Al2S3 (space group P-31c), (10-10) surface, from the bulk band edges by ML-DFT-r2SCAN => IP 6.73 eV
Pt₃Te₄/diamond(110) Schottky contact by ML-r²SCAN with HSE06 band edges (remark: this method failed a lab check) => Schottky barrier Φn 3.92 eV